ML estimates:

* TiTaCuAg (P4mm, No. 99): ML-r2SCAN interband ε2 (0.75 eV) 35.4